Properties predicted by machine learning for real and hypothetical materials (not simulated directly):

## ZrC/InGaP2 (110) stack
ML-r²SCAN results
interfacial energy: 0.2 J/m^2

## AuZn on diamond(110)
ML-r²SCAN results
interfacial energy: 4.3 J/m^2